At the ML-r²SCAN+rVV10 level, C12H38CuN16O12 in P-1 shows a conduction-band effective mass of 33 m_0.

At the ML-r2SCAN level, the In impurity in Al at T = 750 K shows a Gibbs free energy of grain boundary segregation of -0.50 eV.

According to ML-PBEsol, a (211)-oriented zirconium monosilicide surface in No. 62 has a workfunction of 3.84 eV.

According to ML-r2SCAN, LaMg3N3 in P2/c has a m_h of 1.28 m_0.

According to ML-r2SCAN, the (10-13) surface of SrZn2P2 in P-3m1 has an ionization energy of 3.87 eV.

According to ML-HSE06 + SOC, the GaSb/In0.125Al0.875As0.5Sb0.5 heterojunction, strained to InP (001) (remark: this method failed a lab check) has a conduction band offset of the second layer with respect to the first layer of 0.01 eV.

At the ML-r2SCAN level, RuAg3Al10Ti2 in No. 36 shows a K_0 of 115 GPa.

At the ML-r2SCAN level, Pt2PbTe3 in No. 164 shows an intrinsic resistivity at 300 K of 36.9 μΩ-cm.

At the ML-r2SCAN level, a (10-1)-oriented C5S6 surface in No. 2 shows a surface formation energy of 0.08 J/m².

According to ML-r²SCAN+rVV10, the (110) surface of Cs2NaTlF6 in Fm-3m has an ionization energy of 7.81 eV.

According to ML-r²SCAN+rVV10, BiRuO5 in C2/c has a predicted band gap E_g of 0.00 eV.

At the ML-r2SCAN level, Hf in Ni at 700 K shows a Gibbs free energy of grain boundary segregation of -0.89 eV.

According to an ML model of a dielectric-dependent hybrid + SOC, the Sr0.5Pb0.5TiO3/La0.5Bi0.5ScO3 heterojunction, strained to PbTiO3 (001) (remark: this method failed a lab check) has a conduction band offset of the second layer with respect to the first layer of 1.05 eV.

According to ML-r²SCAN+rVV10, Pd (111) on ruthenium diboride-structured RuB2 (110) (remark: this method failed a lab check) has a W_sep of 4.13 J/m².

At the ML-HSE06 + SOC level, the In0.25Ga0.75As0.875Sb0.125/Ge heterojunction, strained to Ge (110) (remark: this method failed a lab check) shows a valence band offset of the first layer with respect to the second layer of -0.21 eV.

According to ML-r²SCAN, quasi-harmonic to first order, Ga3Mn5P2 in No. 44 has a mean linear thermal expansion coefficient at 300 K from r2SCAN of 16.8 ×10⁻⁶ K⁻¹.